# Approximate values from a learned model for possibly hypothetical materials (not first-principles results)

With ML-r²SCAN, we obtain for Ho2Mn(SO4)2(TeO3)2 (P-1) a heat of formation of -2.13 eV/atom.